- cubic Y2(CO3)3 (yttrium carbonate) (space group I2_13): ML-r2SCAN (remark: without LO-TO splitting) highest optical phonon frequency at Γ 1618 cm-1
- orthorhombic Ta3Mn4SnGe4 (space group Pnma): ML-r2SCAN (remark: without LO-TO splitting) highest optical phonon frequency at Γ 303 cm-1
- orthorhombic Rb2KVS4 (space group Fddd): ML-r2SCAN+rVV10 (remark: without LO-TO splitting) highest optical phonon frequency at Γ 488 cm-1
- orthorhombic LuPuTaO6 (space group P2_12_12_1): ML-HSE06 (remark: without LO-TO splitting) highest optical phonon frequency at Γ 798 cm-1
- orthorhombic Ca24Mg7HgO32 (space group Fmmm): ML-r2SCAN (remark: without LO-TO splitting) highest optical phonon frequency at Γ 559 cm-1
- cubic ZrRuRhGa (space group F-43m): ML-r2SCAN (remark: without LO-TO splitting) highest optical phonon frequency at Γ 219 cm-1
- orthorhombic Al4As2O9 (space group Pbam): ML-r2SCAN (remark: without LO-TO splitting) highest optical phonon frequency at Γ 988 cm-1
- rhombohedral In4Ge3S12 (space group R3c): ML-r2SCAN (remark: without LO-TO splitting) highest optical phonon frequency at Γ 414 cm-1
- triclinic BiCd2VO6 (space group P-1): ML-r2SCAN (remark: without LO-TO splitting) highest optical phonon frequency at Γ 872 cm-1
- tetragonal YZrTaO6 (space group P4_2nm): ML-r2SCAN (remark: without LO-TO splitting) highest optical phonon frequency at Γ 820 cm-1
- rhombohedral CsSrCl3 (cesium strontium chloride) (space group R-3m): ML-r2SCAN+U+rVV10 (remark: without LO-TO splitting) highest optical phonon frequency at Γ 246 cm-1
- triclinic LaMgCuTe3 (space group P1): ML-r2SCAN+rVV10 (remark: without LO-TO splitting) highest optical phonon frequency at Γ 228 cm-1
- Tb3FeInS7 (space group P6/mmm): ML-r2SCAN (remark: without LO-TO splitting) highest optical phonon frequency at Γ 366 cm-1
- tetragonal In2WO6 (space group P4_2/mnm): ML-r2SCAN (remark: without LO-TO splitting) highest optical phonon frequency at Γ 847 cm-1
- rhombohedral SO3 (sulphur trioxide) (space group R3c): ML-HSE06 (remark: without LO-TO splitting) highest optical phonon frequency at Γ 1460 cm-1
- rhombohedral BaMg3(CO3)4 (space group R-3): ML-r2SCAN (remark: without LO-TO splitting) highest optical phonon frequency at Γ 1504 cm-1
- Ba21Y3Mg7AlAu8 (space group Cmmm): ML-r2SCAN (remark: without LO-TO splitting) highest optical phonon frequency at Γ 188 cm-1
- BaPt2GaSi (space group P4/nmm): ML-r2SCAN (remark: without LO-TO splitting) highest optical phonon frequency at Γ 296 cm-1
- Ba3Sc2Sb4 (space group C2/m): ML-r2SCAN (remark: without LO-TO splitting) highest optical phonon frequency at Γ 247 cm-1
- Pb2SBr2 (space group Cmcm): ML-r2SCAN+rVV10 (remark: without LO-TO splitting) highest optical phonon frequency at Γ 264 cm-1
- orthorhombic LaBN2 (space group P2_12_12_1): ML-r2SCAN (remark: without LO-TO splitting) highest optical phonon frequency at Γ 1320 cm-1
- tetragonal Hg2MnGeTe4 (space group I-42m): ML-r2SCAN+rVV10 (remark: without LO-TO splitting) highest optical phonon frequency at Γ 203 cm-1
- rhombohedral Bi2NiSnO6 (space group R3): ML-r2SCAN+U (remark: without LO-TO splitting) highest optical phonon frequency at Γ 633 cm-1
- BaHgGeSe4 (space group Ama2): ML-r2SCAN+rVV10 (remark: without LO-TO splitting) highest optical phonon frequency at Γ 296 cm-1